Output of a DFT surrogate (not simulated directly).

formula  symmetry  theory  imaginary part of the interband dielectric function at 0.5 eV
Pt2 Rh6 Ta1  C2/m  ML-r²SCAN  209